Machine-learning estimates, not calculations

Formula & Case & Theory & Remark & Result \\
\hline
wurtzite GaN & first-neighbour pair formed by a single Ga interstitial and Li at an interstitial site & estimated HSE06 & - & equilibrium binding energy at mid-gap -0.9 eV \\
monoclinic HfO2 & K on Hf's site next to interstitial O & ML-HSE06 & shallow levels aren't counted & 0/-1 level relative to the VBM 1.25 eV \\